Predictions of a model fitted to DFT for real and hypothetical materials (not simulated directly):

crystal; symmetry; functional; remark; result
Ge0.6875Si0.3125–Ge0.28125Si0.71875 heterointerface, pseudomorphic on Si0.875Sn0.125(001); -; ML-HSE06 + spin-orbit coupling; this method failed a lab check; electron barrier from the first layer into the second -0.37 eV
monoclinic Sn2PtCs; P2_1/m, No. 11; ML-r2SCAN; -; plasma frequency 3.40 eV
1L-MoSSe (Se side down) on a TiS2 electrode; -; ML-r2SCAN+rVV10 with HSE06 band edges; this method failed a lab check; electron barrier 1.81 eV
orthorhombic TiGeO2S2 (001); Pmma, No. 51; ML-r2SCAN; -; ionization potential 6.49 eV
trigonal TiTe2(0001)/hexagonal LiO(0001) junction; -; ML-r2SCAN+rVV10; this method failed a lab check; work of separation 0.44 J/m²
monolayer Sb2Te3 on CoSi2(111); -; ML-r2SCAN+rVV10; -; unrelaxed work of separation 0.66 J/m²
Zr2PbC; P63/mmc; ML-r2SCAN; -; shear modulus 76 GPa
amorphous Sb22Se78; -; ML-HSE06; a learned potential made the glass; predicted gap without tail states 1.45 eV
orthorhombic Al2Mg5; Ibam, No. 72; ML-r2SCAN; -; plasma frequency 5.45 eV
GdSi–6H-SiC(000-1) interface; -; ML-r2SCAN; -; interface energy 1.97 J/m²
hexagonal Au2Hg2Ca (20-21); P-6m2, No. 187; ML-r2SCAN; -; adsorption energy of H by r2SCAN 0.05 eV
ScAg4–Si(100) interface, with interfacial Ti; -; ML-r2SCAN with HSE06 band edges; this method failed a lab check; electron barrier 0.21 eV
InP–In0.1875Al0.8125As0.75Sb0.25 heterointerface, pseudomorphic on In0.375Al0.625As(001); -; ML-HSE06 + spin-orbit coupling; this method failed a lab check; hole barrier from the first layer into the second -0.35 eV
Pt3In–AlGaN2(000-1) interface; -; ML-r2SCAN with HSE06 band edges; this method failed a lab check; electron barrier 2.83 eV
amorphous Si16Ga13Te63Se8; -; ML-r2SCAN+D3; a learned potential made the glass; formation energy -0.10 eV/atom
Mg0.5Hg0.5Se–ZnTe heterointerface, pseudomorphic on ZnTe(110); -; ML-HSE06 + spin-orbit coupling; this method failed a lab check; hole barrier from the first layer into the second -0.81 eV
cubic BaF2(110)/orthorhombic Ba3P4(010); -; ML-r2SCAN+rVV10 with HSE06 band edges; -; valence offset (film less substrate) -5.90 eV
a-La16.2Nb8.1Ta8.1Pb1.4O66.2; -; ML-r2SCAN+rVV10; a learned potential made the glass; formation energy -3.35 eV/atom
triclinic Lu4GeAs2S; P1, No. 1; ML-r2SCAN+rVV10; -; predicted band gap 0.00 eV
Pb(111) on MgO(001) (rock salt structure); -; ML-r2SCAN+rVV10 with HSE06 band edges; -; electron barrier 3.71 eV
Mn3V4Te8Pt3S8; C2; ML-r2SCAN+rVV10; -; mean linear thermal expansion at 300 K 9.4 ppm/K
amorphous Ge0.9In0.1O1.95 on Si; -; ML-r2SCAN with hybrid band edges; "a learned potential made the glass; this method failed a lab check"; electron barrier 0.25 eV
Ia-3 Sc2O3(110) on I41/a CaMoO4(001); -; ML-r2SCAN+rVV10 with HSE06 band edges; -; valence offset (film less substrate) 1.01 eV
crystalline TaZr on amorphous HfSiO4 with 4.5 O/nm² between them; -; ML-r2SCAN; a learned potential made the glass; unrelaxed work of separation 2.08 J/m²